crystal & space group & system & method & remark & result \\
\hline
ML PdS2 supported on Ag(110) & - & - & ML-r2SCAN+rVV10 & - & unrelaxed work of separation W_sep 0.81 J/m^2 \\
YOs & Cmcm & - & ML-r²SCAN & - & B0 119 GPa \\
RuSb3Ti5 & P6_3/mcm & - & ML-r²SCAN & - & plasma frequency 2.35 eV \\
TiN/Si(111) stack, with Be segregated at the interface & - & - & ML-r2SCAN with HSE06 band edges & this method failed a lab check & n-type barrier height 0.55 eV \\
Ta3Nb3In5Te5 & Cmme & - & ML-GGA-PBEsol & - & electrical resistivity at 300 K 80 μΩ cm \\
film of Ta(110) on β-gallia-structured Ga2O3(010) & - & - & ML-r2SCAN+rVV10 with HSE06 band edges & - & n-type barrier height 0.47 eV \\
B6Be4O12S & Aea2 & - & ML-r²SCAN & without LO-TO splitting & maximum zone-center phonon frequency (no LO-TO splitting) 1243 cm⁻¹ \\
BiS2SeY & R3m & - & ML-HSE & - & optical permittivity ε_opt 8.1 \\
B2La2Rh5V & P4/mbm & La–V exchange defect, charge: 0 & ML-r²SCAN & - & E_f (close antisite pair) 1.72 eV \\
cadmium hexacyanoosmate(II) & P-31m & Vac_N[0], N-rich & ML-r²SCAN & - & defect formation enthalpy ΔHf 2.84 eV \\
Fe5Si2 & I-4m2 & - & ML-r²SCAN & - & formation energy from the elements -0.17 eV per atom \\
amorphous Al62Si20Y18 oxide & - & - & an ML model of a learned potential & - & density 3.24 g/cc \\